Values estimated by a neural network:

Q: What does ML-DFT-r2SCAN give for amorphous 44.4Ta2O5·49.6SiO2·6Sc2O3 (remark: a learned potential made the glass)?
A: The energy of formation is -2.98 eV atom⁻¹.

Task: estimate the ML-r²SCAN+D3 result for amorphous As16Ge84 (remark: a learned potential made the glass).
Answer: energy of formation -0.10 eV atom⁻¹

Q: What does ML-r²SCAN+D3 give for amorphous Ge55Se17S28 (remark: a learned potential made the glass)?
A: The energy of formation is -0.10 eV atom⁻¹.

Q: What does ML-r²SCAN+D3 give for amorphous Ga9Sb37Se54 (remark: a learned potential made the glass)?
A: The energy of formation is -0.25 eV atom⁻¹.

Q: What does ML-r²SCAN+D3 give for amorphous Ge20Sb10Se70 (remark: a learned potential made the glass)?
A: The energy of formation is -0.15 eV atom⁻¹.

Q: What does ML-r²SCAN+D3 give for amorphous Ge25S68Si7 (remark: a learned potential made the glass)?
A: The energy of formation is -0.31 eV atom⁻¹.

Task: estimate the ML-r²SCAN+D3 result for amorphous Si16As12Se72 (remark: a learned potential made the glass).
Answer: energy of formation -0.18 eV atom⁻¹

Q: What does ML-DFT-r2SCAN give for amorphous 75.6SiO2·16.3La2O3·8.1TiO2 (remark: a learned potential made the glass)?
A: The energy of formation is -3.17 eV atom⁻¹.

Task: estimate the ML-DFT-r2SCAN result for amorphous 98SiO2·2Ta2O5 (remark: a learned potential made the glass).
Answer: energy of formation -2.92 eV atom⁻¹

Q: What does ML-r²SCAN+D3 give for amorphous Si17As7Sb13Se63 (remark: a learned potential made the glass)?
A: The energy of formation is -0.28 eV atom⁻¹.

Task: estimate the ML-r²SCAN+D3 result for amorphous Si33Se67 (remark: a learned potential made the glass).
Answer: energy of formation -0.39 eV atom⁻¹

Q: What does ML-DFT-r2SCAN give for amorphous Sc0.41La0.29Si0.3O1.262N0.259 (remark: a learned potential made the glass)?
A: The energy of formation is -3.11 eV atom⁻¹.

Task: estimate the ML-r²SCAN+D3 result for amorphous Ge5As47Se37S11 (remark: a learned potential made the glass).
Answer: energy of formation -0.02 eV atom⁻¹

Task: estimate the ML-DFT-r2SCAN result for amorphous S55Ti34Mg11 oxynitride with 35% N (remark: a learned potential made the glass).
Answer: energy of formation -1.83 eV atom⁻¹

Task: estimate the ML-DFT-r2SCAN result for amorphous 54GeO2·39SiO2·7TiO2 (remark: a learned potential made the glass).
Answer: energy of formation -2.52 eV atom⁻¹

Task: estimate the ML-r²SCAN+D3 result for amorphous Ge21As15Sb7Te50Se7 (remark: a learned potential made the glass).
Answer: energy of formation 0.05 eV atom⁻¹

Q: What does ML-DFT-r2SCAN give for amorphous Si0.51Sc0.31Al0.18O1.504N0.167 (remark: a learned potential made the glass)?
A: The energy of formation is -2.97 eV atom⁻¹.

Task: estimate the ML-DFT-r2SCAN result for amorphous Si0.44La0.34Al0.22O1.498N0.148 (remark: a learned potential made the glass).
Answer: energy of formation -3.09 eV atom⁻¹

Task: estimate the ML-r²SCAN+D3 result for amorphous Ge15Se21S64 (remark: a learned potential made the glass).
Answer: energy of formation -0.06 eV atom⁻¹

Task: estimate the ML-r²SCAN+D3 result for amorphous Ga9Ge15As13Se63 (remark: a learned potential made the glass).
Answer: energy of formation -0.21 eV atom⁻¹

Q: What does ML-DFT-r2SCAN give for amorphous 43.6Al2O3·27.4Y2O3·29.1GeO2 (remark: a learned potential made the glass)?
A: The energy of formation is -3.15 eV atom⁻¹.

Task: estimate the ML-r²SCAN+D3 result for amorphous Ge18Si9Sb13Se32S28 (remark: a learned potential made the glass).
Answer: energy of formation -0.29 eV atom⁻¹

Q: What does ML-r²SCAN+D3 give for amorphous As37Al8S55 (remark: a learned potential made the glass)?
A: The energy of formation is -0.22 eV atom⁻¹.

Q: What does ML-DFT-r2SCAN give for amorphous 71.8SiO2·28.2Al2O3 (remark: a learned potential made the glass)?
A: The energy of formation is -2.98 eV atom⁻¹.

Task: estimate the ML-r²SCAN+D3 result for amorphous Ga29Te31S40 (remark: a learned potential made the glass).
Answer: energy of formation -0.39 eV atom⁻¹

Task: estimate the ML-r²SCAN+D3 result for amorphous Ge33Te21Se32S14 (remark: a learned potential made the glass).
Answer: energy of formation -0.12 eV atom⁻¹

Task: estimate the ML-DFT-r2SCAN result for amorphous 78TeO2·22Sc2O3 (remark: a learned potential made the glass).
Answer: energy of formation -2.06 eV atom⁻¹

Task: estimate the ML-DFT-r2SCAN result for amorphous Si79Mn15Ta6 oxide (remark: a learned potential made the glass).
Answer: energy of formation -2.79 eV atom⁻¹

Task: estimate the ML-DFT-r2SCAN result for amorphous 67.4SiO2·25.7MgO·4.8La2O3·2.1Al2O3 (remark: a learned potential made the glass).
Answer: energy of formation -3.01 eV atom⁻¹

Task: estimate the ML-DFT-r2SCAN result for amorphous 90.3SiO2·7.2TiO2·2.6Al2O3 (remark: a learned potential made the glass).
Answer: energy of formation -2.94 eV atom⁻¹

Task: estimate the ML-DFT-r2SCAN result for amorphous Mg58Si35Ti7 oxynitride with 25% N (remark: a learned potential made the glass).
Answer: energy of formation -2.44 eV atom⁻¹

Q: What does ML-DFT-r2SCAN give for amorphous Si0.81La0.19O0.953N0.635 (remark: a learned potential made the glass)?
A: The energy of formation is -2.26 eV atom⁻¹.